Estimates from a network trained on simulations for possibly hypothetical materials

[ML-r2SCAN+rVV10 with HSE06 band edges] HgGa4As4Te in P-3m1, As vacancy (remark: further charges may be stable): E(1+/0) - E_VBM = 0.25 eV
[ML-DFT (r2SCAN)] NaZr2(SbO4)3 in R-3c: ΔHf = -2.24 eV atom⁻¹
[ML-DFT (r2SCAN)] amorphous 60.7Ta2O5-26.2Al2O3-13.1ZnO (mol%) (remark: a learned potential made the glass): static relative permittivity εr = 14.5
[ML-DFT (r2SCAN)] Sc4AuIn3 in P4/mmm, (103) slab: E_surf = 1.16 J/m2
[ML-r2SCAN+rVV10 with HSE06 band edges] cubic TiIr3 (100)/hexagonal MgTe (10-10) contact (remark: this method failed a lab check): n-type Schottky barrier = 1.77 eV
[ML-DFT (r2SCAN)] MgB2O4 in Cmcm, B and Mg on each other's sites, charge: 0: formation energy of a close antisite pair = 4.55 eV
[ML-r2SCAN+rVV10] C9H10NO9Sm in P-1, samarium–oxygen anti-site defect pair, charge: 0: formation energy of a close antisite pair = 6.80 eV
[ML-hybrid DFT (HSE06)] Bi3NdTe4 in Pm (remark: 4f levels left out): predicted bandgap energy = 0.05 eV
[an ML model of the study of adsorption in HSE06+D4 (starting from r2SCAN's structures)] Mn3AlAg2Sn2 in I4/mmm, (114) slab: CH3 adsorption energy (HSE06+D4) = 0.49 eV
[ML-r2SCAN+rVV10] Li2BiInBr6 in R3: hole mass = 1.64 m_e
[ML-GW (G₀W₀@r2SCAN)] Ba(OH)I·2H2O in P4/nmm: predicted bandgap energy = 6.99 eV
[ML-hybrid DFT (HSE06)] Cr2UO6 in P4_2/mnm, (001) slab, from the bulk band edges: IP = 5.52 eV
[ML-r2SCAN+rVV10] Sr6P3N in R-3 (remark: without LO-TO splitting): highest Γ-point phonon frequency = 347 cm-1
[ML-r2SCAN+rVV10] Cs2BaF4 in Pbam, (210) slab: IP = 5.98 eV
[ML-r2SCAN+rVV10] Li4ThSnI12 in P3: modulus of rigidity = 6.6 GPa
[ML-RPBE] PdCoAl2 in P4/mmm, (112) slab: DFT-RPBE adsorption energy E_ads of H = -0.30 eV